Surrogate-model predictions

ML-DFT (r2SCAN) predicts that Ge migration by the vacancy mechanism in TaC (Fm-3m) (rock-salt, on C's site, paired with a vacancy of C) has a migration barrier of 4.19 eV.
estimated DFT (r2SCAN) gives interstitial B diffusion in bixbyite yttrium sesquioxide (Ia-3) (q = +3) a migration barrier of 1.89 eV.
ML-DFT (r2SCAN) gives interstitial Sn diffusion in monoclinic zirconium(IV) oxide (P21/c) (q = +2) a migration barrier of 2.41 eV.
ML-DFT (r2SCAN) predicts that interstitial Y diffusion in zincblende zinc monoselenide (F-43m) (q = +3) has a migration barrier of 1.39 eV.
surrogate DFT (r2SCAN) gives interstitial W diffusion in rutile tin(IV) oxide (P42/mnm) (q = +4) a migration barrier of 1.55 eV.
surrogate DFT (r2SCAN) gives Si migration by the interstitial mechanism in WSe2 (P63/mmc) (bulk 2H, charge 0) a migration barrier of 1.22 eV.
surrogate DFT (r2SCAN) predicts that vacancy-assisted diffusion of substitutional O on Rh sites in fcc elemental rhodium (Fm-3m) has a migration barrier of 1.1 eV.
ML-DFT (r2SCAN) predicts that Ta migration by the interstitial mechanism in ZnS (F-43m) (zinc-blende, charge +3) has a migration barrier of 1.33 eV.
ML-estimated DFT (r2SCAN) predicts that Pd migration by the interstitial mechanism in YF3 (Pnma) (orthorhombic, charge 0) has a migration barrier of 0.72 eV.
ML-predicted DFT (r2SCAN) predicts that interstitial Cr diffusion in 4H-carborundum (P63mc) (q = +3) has a migration barrier of 3.12 eV.
ML-estimated DFT (r2SCAN) predicts that interstitial Ni diffusion in θ-aluminum(III) oxide (C2/m) (q = +1) has a migration barrier of 0.23 eV.
ML-DFT (r2SCAN) predicts that vacancy-assisted diffusion of substitutional As on Te sites in zincblende zinc telluride (F-43m) (q = +1) has a migration barrier of 1.62 eV.